ML estimates for materials that may not exist

Calculations on glassy Si0.7Y0.3OxNy (N/(N+O) = 0.22) with ML-r²SCAN (remark: a learned potential made the glass) yield a formation energy per atom of -2.72 eV atom⁻¹.